Machine-learning estimates for known or invented materials.

With ML-r2SCAN+rVV10 with HSE06 band edges, we obtain for Cl on S's site in Cu2MoS4 in P-42m (in the growth that favours it most) (remark: further charges may be stable) an E_form at the VBM (q = 0) of 1.13 eV.
With ML-r2SCAN with HSE06 band edges, we obtain for S_F in calcium fluoride in Pnma (in the growth limit that most favours this defect) (remark: further charges may be stable) an E_form at the VBM (q = 0) of 2.91 eV.
With ML-r2SCAN with HSE06 band edges, we obtain for Al on Sn's site in Ga4SnC4 in P63 (in the growth that favours it most) (remark: further charges may be stable) an E_form at the VBM (q = 0) of 0.78 eV.
With ML-r2SCAN with HSE06 band edges, we obtain for Mg_In in indium gallium oxide (InGaO3) in P6_3/mmc (in the growth limit that most favours this defect) (remark: further charges may be stable) an E_form at the VBM (q = 0) of 2.11 eV.
Calculations on S_N in ordered Ga0.75Al0.25N in Pm (in the growth limit that most favours this defect) with ML-r2SCAN with HSE06 band edges (remark: further charges may be stable) yield an E_form at the VBM (q = 0) of 3.13 eV.
Calculations on N_Se in ordered Cd0.5Hg0.5Se in I-42d (in the growth limit that most favours this defect) with ML-r2SCAN with HSE06 band edges (remark: further charges may be stable) yield an E_form at the VBM (q = 0) of 4.11 eV.
Calculations on Ir_i in iridium(III) iodide in R-3c (in the growth limit that most favours this defect) with ML-r2SCAN with HSE06 band edges (remark: further charges may be stable) yield an E_form at the VBM (q = 0) of 2.98 eV.
Calculations on N_Te in yttrium silver telluride (YAgTe2) in P-42_1m (in the growth limit that most favours this defect) with ML-r2SCAN+rVV10 with HSE06 band edges (remark: further charges may be stable) yield an E_form at the VBM (q = 0) of 2.53 eV.
Calculations on Sr_Ag in ordered AgIn0.5Ga0.5O2 in P-3m1 (in the growth limit that most favours this defect) with ML-r2SCAN with HSE06 band edges (remark: further charges may be stable) yield an E_form at the VBM (q = 0) of 2.66 eV.
With ML-r2SCAN with HSE06 band edges, we obtain for Rh_Al in ordered Ga0.5Al0.5N in I-42d (in the growth limit that most favours this defect) (remark: further charges may be stable) an E_form at the VBM (q = 0) of 5.22 eV.
Calculations on V_Zn in zinc manganese telluride (Zn2MnTe3) in Cc (in the growth limit that most favours this defect) with ML-r2SCAN+rVV10 with HSE06 band edges (remark: further charges may be stable) yield an E_form at the VBM (q = 0) of 1.80 eV.
Calculations on Fe on Sn's site in Ba2SnS4 in Ama2 (in the growth that favours it most) with ML-r2SCAN with HSE06 band edges (remark: further charges may be stable) yield an E_form at the VBM (q = 0) of 0.97 eV.
Calculations on K on Ba's site in Ba3Cu2Ag4S6 in P21212 (in the growth that favours it most) with ML-r2SCAN with HSE06 band edges (remark: further charges may be stable) yield an E_form at the VBM (q = 0) of 0.51 eV.
Calculations on As_Sb in ScSb3Te6 in Pm (in the growth limit that most favours this defect) with ML-r2SCAN+rVV10 with HSE06 band edges (remark: further charges may be stable) yield an E_form at the VBM (q = 0) of 0.10 eV.
Calculations on Li on Cd's site in HgCd7Te8 in F-43m (in the growth that favours it most) with ML-r2SCAN+rVV10 with HSE06 band edges (remark: further charges may be stable) yield an E_form at the VBM (q = 0) of 0.82 eV.
Calculations on F_S in ordered BiSbSe1.5S1.5 in Pm (in the growth limit that most favours this defect) with ML-r2SCAN+rVV10 with HSE06 band edges (remark: further charges may be stable) yield an E_form at the VBM (q = 0) of 0.86 eV.